Estimates, from a fitted model

yeah Dy(TbO2)3 has an ML-estimated thermal expansion coefficient of 7.4 ppm/K